Predictions of a model fitted to DFT for known or invented materials (not first-principles results):

amorphous Hf₀.₄₇La₀.₂₈Sr₀.₂₁Nb₀.₀₄O₁.₆₇ was studied in ML-r2SCAN+rVV10 (remark: a learned potential made the glass), where its per-atom formation energy equals -3.63 eV/atom.
amorphous Si60N32H8 at 2.552 g/cm³ was studied in ML-r2SCAN+rVV10 (remark: a learned potential made the glass), where its per-atom formation energy equals -0.44 eV/atom.
Within ML-r2SCAN+rVV10, amorphous Cu87Y13 oxide (remark: a learned potential made the glass) is found to have a per-atom formation energy of -1.48 eV/atom.
Within ML-r2SCAN meta-GGA, amorphous Co37Zr33Nb12Mo18 (remark: a learned potential made the glass) is found to have a per-atom formation energy of 0.05 eV/atom.
amorphous Nb97Hf3 oxide was studied in ML-r2SCAN+rVV10 (remark: a learned potential made the glass), where its per-atom formation energy equals -2.86 eV/atom.
Within ML-r2SCAN+rVV10, amorphous La₀.₈₂Ta₀.₁₈O₁.₆₈ (remark: a learned potential made the glass) is found to have a per-atom formation energy of -3.62 eV/atom.
amorphous Cr₀.₀₈B₀.₃P₀.₆₂ was studied in ML-r2SCAN meta-GGA (remark: a learned potential made the glass), where its per-atom formation energy equals -0.09 eV/atom.
amorphous Si92Se8 oxide was studied in ML-r2SCAN+rVV10 (remark: a learned potential made the glass), where its per-atom formation energy equals -2.87 eV/atom.
amorphous Ta₀.₃₈Si₀.₆₂ (ρ = 2.482 g/cm³) was studied in ML-r2SCAN+rVV10 (remark: a learned potential made the glass), where its per-atom formation energy equals 0.05 eV/atom.
amorphous Ag18Ga9Se73 was studied in ML-r2SCAN+rVV10 (remark: a learned potential made the glass), where its per-atom formation energy equals -0.08 eV/atom.
Within ML-r2SCAN+rVV10, amorphous La₀.₆₉B₀.₃₁O₁.₅ (remark: a learned potential made the glass) is found to have a per-atom formation energy of -3.47 eV/atom.
Within ML-r2SCAN+rVV10, amorphous Ge₀.₂₃Te₀.₆S₀.₁₇ (remark: a learned potential made the glass) is found to have a per-atom formation energy of -0.01 eV/atom.